Neural-network predictions (not simulated directly).

When interstitial Li in LiB2C5N in Pnma is calculated with ML-DD-RSH-CAM (remark: further charges may be stable), the transition level below conduction band (+1/0) is 0.13 eV.

When orthorhombic YGeF7 in Imma is calculated with ML-r2SCAN+rVV10, the density is 3.80 g/cm³.

We ran ML-r2SCAN on orthorhombic Y2AgSi in Amm2 and found that its elastic constant (C12) is 60 GPa.

We ran ML-r2SCAN on trigonal Ti29TaN31 in P3m1 and found that its interband ε2 (3 eV) is 3.54.

When CuAu (110) grown on Si (100), coincidence cell 2 is calculated with ML-r2SCAN+rVV10, the interface dipole is 0.00 eV.

When orthorhombic TiNbAuIn in Pmmm is calculated with ML-r2SCAN, the Debye temperature is 282 K.

When Si0.8Al0.2OxNy glass (N/(N+O) = 0.51) is calculated with ML-r2SCAN+rVV10 (remark: a learned potential made the glass), the mean coordination of the cations is 4.04.

We ran ML-r2SCAN+U shifted to the HSE06 gap on Ni2MoO6 in C222 and found that its predicted onset above band gap is 0.151 eV.